README: all listed values are machine-learned estimates of what the stated method would give and should not be cited as calculations or measurements. Some random noise has been added.

Entry for TiN(001)/CoSi(110) with 6.5e14 atoms/cm² of nitrogen between film and substrate (remark: this method has passed no lab check, and failed one on pairs that react): surrogate r²SCAN+rVV10 work of separation (relaxed separated slabs minus the joined interface, per unit area, with the impurity on its preferred side) = 1.70 J/m².
The surrogate DFT-r2SCAN number for the interface segregation energy of substitutional antimony in the interfacial region of W5Si3 (W5Si3 type)/Si(111) (remark: an idealized interface) is -0.4 eV.
The impurity-modified work of separation that surrogate r²SCAN+rVV10 assigns to Sn(100) in contact with TiSi(001) across an interface containing an amount of fluorine equivalent to 1 ML (remark: this method has passed no lab check, and failed one on pairs that react) is 0.6 J/m².
Surrogate DFT-HSE06 puts the binding energy (positive if they attract) (between neutral defects) for C on O's site next to interstitial W in β-Ga2O3 (C2/m) at 4.7 eV.
In surrogate DFT-r2SCAN, the bulk-to-interface segregation energy associated with hydrogen at an interstitial site at the Ge(001) face beneath a layer of IrO2 (remark: an idealized interface) is about -1.0 eV.
For an extra niobium atom between lattice sites held at the dopant-decorated vacancy Be2V in diamond cubic Si (Fd-3m), surrogate DFT-HSE06 gives the incremental binding energy (separate cluster and interstitial minus the combined complex, all neutral) as 2.6 eV.
With surrogate DFT-HSE06, the binding energy (positive if they attract) (between neutral defects) for the Na–In complex (Na(Ge)–In(Ge)) in α-germanium is 1.0 eV.
If you need the film-substrate work of separation (including relaxation, with the impurity remaining on the surface where it is more stable) for a layer of Bi(0001) on a substrate of VC(001) with 8.8 atoms of boron per square nanometre sandwiched between them (remark: this method has passed no lab check, and failed one on pairs that react), surrogate r²SCAN+rVV10 gives 0.9 J/m².
What does surrogate DFT-r2SCAN give for the separation energy per unit area (after relaxation, impurity kept on the side that minimizes the energy) of C-terminated W2C(110) coated with Mo(110), with oxygen at an areal density of 3.8 nm^-2 at the boundary (remark: not checked against measurements)? about 2.4 J/m².
Note on an extra lithium atom between lattice sites trapped by the vacancy-centred SbV cluster in diamond-cubic Ge (remark: all defects neutral): incremental interstitial binding energy with surrogate DFT-HSE06 is 1.3 eV.
For gallium substituting for Si at the interface of Fe3Si on Si(111) (remark: an idealized interface), the surrogate DFT-r2SCAN segregation energy (best interface site versus semiconductor bulk, negative values favour pile-up) is -0.4 eV.
